Machine-learning estimates, not calculations

P4/nmm AcOBr(001) deposited on P-62m SrAs(10-10) by estimated r2SCAN+rVV10 → work of interfacial separation 0.28 J/m^2
P6/mmm LaCu₂(0001) deposited on Fm-3m NdTe(100) by estimated r2SCAN+rVV10 → work of interfacial separation 1.59 J/m^2
P-62m Pd₂Si(11-21) deposited on Pmmn RuB₂(001) by estimated r2SCAN+rVV10 → work of interfacial separation 3.53 J/m^2
I4/mmm WSi₂(101) deposited on P2₁2₁2 As₂SO₆(001) by estimated r2SCAN+rVV10 (remark: this method failed a lab check: work of separation) → work of interfacial separation 0.52 J/m^2
Fm-3m InTe(100) deposited on Fddd TiGe₂(010) by estimated r2SCAN+rVV10 → work of interfacial separation 0.9 J/m^2
C2/m CoGe(100) deposited on Pnma TiSi(001) by estimated r2SCAN+rVV10 → work of interfacial separation 2.71 J/m^2
LiGaO₂(100) covered by Ni(001) by estimated r2SCAN+rVV10 (remark: this method failed a lab check: a work of adhesion's change between two substrates) → work of separation (WoS) 2.2 J/m^2
Fm-3m Ir(111) on Pm-3m LaSn3(111) by estimated r2SCAN+rVV10 → work of interfacial separation 3.33 J/m^2
Fd-3m YIr2(110) on P63mc AlN(11-20) by estimated r2SCAN+rVV10 (remark: this method failed a lab check: work of separation) → work of interfacial separation 2.32 J/m^2
Pm-3m NdZn(100) deposited on I4/mmm TiAl₃(001) by estimated r2SCAN+rVV10 → work of interfacial separation 3.16 J/m^2
Fm-3m Ag(110) deposited on F-43m AlAs(110) by estimated r2SCAN+rVV10 (remark: this method failed a lab check: work of separation) → work of interfacial separation 1.16 J/m^2
Fddd SrN6(001) on R-3m CuGaO2(01-12) by estimated r2SCAN+rVV10 → work of interfacial separation 0.76 J/m^2
Pm-3m TlCl(100) on Pnma YScO3(100) by estimated r2SCAN+rVV10 → work of interfacial separation 0.35 J/m^2
P4/nmm ZrS(001) deposited on P6₃/mmc Pm(0001) by estimated r2SCAN+rVV10 → work of interfacial separation 1.68 J/m^2
P6/mmm ThNi₂(10-10) deposited on I4/m Zr₅Te₄(100) by estimated r2SCAN+rVV10 → work of interfacial separation 2.47 J/m^2
Pmmn Cu₃Al(001) deposited on Pnnm CuSe₂(001) by estimated r2SCAN+rVV10 → work of interfacial separation 1.82 J/m^2
Fm-3m Ni(100) deposited on P4/mmm MnIr(110) by estimated r2SCAN+rVV10 → work of interfacial separation 4.43 J/m^2
P63/mmc Lu(0001) on Pm-3m ScRh3(100) by estimated r2SCAN+rVV10 → work of interfacial separation 5.22 J/m^2
P63/mmc Cr2AlC(0001) on P-421c Pd4Se(100) by estimated r2SCAN+rVV10 → work of interfacial separation 4.97 J/m^2
Fm-3m NbC(100) on P21/m Pt6Si5(001) by estimated r2SCAN+rVV10 → work of interfacial separation 2.3 J/m^2
Cmcm ZrSi(001) deposited on Pnma Cr₃C₂(001) by estimated r2SCAN+rVV10 → work of interfacial separation 3.71 J/m^2
Pm-3n Nb₃Te(110) deposited on Pm-3m TbZn(100) by estimated r2SCAN+rVV10 → work of interfacial separation 3.46 J/m^2
P6₃mc BeO(11-20) deposited on P-3m1 BaMg₂Sb₂(10-11) by estimated r2SCAN+rVV10 → work of interfacial separation 0.37 J/m^2
Fm-3m Pd(100) on P-4m2 InGaSb2(100) [zincblende (110)] by estimated r2SCAN+rVV10 (remark: this method failed a lab check: work of separation) → work of interfacial separation 2.93 J/m^2